Estimated by a model fitted to DFT

P6$_3$/mmc Ti$_3$SiC$_2$ (0001)/R$\bar{3}$m MoB$_2$ (10$\bar{1}$1) / estimated r2SCAN+rVV10 / separation work 5.41 J/m^2
Im$\bar{3}$m Fe (110)/I4/mmm Bi$_2$O$_2$Se (101) / estimated r2SCAN+rVV10 (remark: this method failed a lab check: work of separation) / separation work 1.63 J/m^2